According to ML-DFT-r2SCAN, Cu2Cr2Sc3TeS4 (R-3m) has a predicted band-gap energy of 0.00 eV. According to ML-r2SCAN+U, U2Li2O7 (C2/m) has a predicted band-gap energy of 2.30 eV.